Estimates, from a fitted model

Columns: ML-estimated work function Φ [eV]; ML-estimated room-temperature thermal conductivity [W/(cm K)]; ML-estimated heat of formation [eV/atom]; ML-estimated Debye temperature [K]
platinum carbide PtC | 5.45 0.254 0.29 319
GeH8C5Br3N7 | 5.23 0.0189 0.04 199
intermetallic SrAg1.2Au0.8 | 3.06 0.486 -0.41 173
chromium iron arsenide Cr1.07Fe0.93As | 4.15 0.0400 -0.24 371
Ba5NbN5 (Cm) | 2.59 0.0132 -1.0 221
AgBr0.29Cl0.71 | 5.31 0.0066 -0.60 152
Ni2Pr7Si5Rh | 2.92 0.0153 -0.79 259
aluminum sulfide AlS2 | 5.24 0.0466 -1.1 391